formula  theory  valence offset (film less substrate) [eV]
cubic InP(110) covered by monoclinic As2Te3(001)  ML-r2SCAN+rVV10 with HSE06 band edges  0.5
orthorhombic SiS2(010) covered by rhombohedral RbLaS2(10-14)  ML-r2SCAN+rVV10 with HSE06 band edges  1.8